Predictions of a model fitted to DFT (not simulated directly)

ML-HSE06 hybrid DFT run on Ru3Re2Cu5C5 (P1) finished: predicted energy gap = 0.0 eV
ML-r2SCAN+rVV10 run on Ti-ended Ti2GaC (0001) covered by CuAu (101) (remark: this method failed a lab check) finished: ideal work of separation = 4.2 J m-2
ML-DFT (PBEsol) run on AgPtPd4 (Fddd) finished: rigidity modulus = 56 GPa
ML-r2SCAN with HSE06 band edges run on AuPb2 on CdS(0001) (remark: this method failed a lab check) finished: Schottky barrier to the conduction band = 0.2 eV
ML-r2SCAN+rVV10 with HSE06 band edges run on ordered AgAlTe1.5Se0.5 (C2), substitutional Si on the Al site (remark: further charges may be stable) finished: transition level ε(0/-) measured from the VBM = 1.6 eV
an ML model of a calculation of effective masses (r2SCAN on HSE06's structure, without spin-orbit coupling) run on Na2TeO4 (Pbam) finished: avg. mh* = 5 m₀
ML-r2SCAN meta-GGA run on Sn3S4 (C2/m), Sn and S on each other's sites, charge: 0 finished: energy cost of swapping two nearby atoms = 2.7 eV
ML-HSE06 hybrid DFT run on In3AsSe6 (P2/m) finished: predicted energy gap = 1.0 eV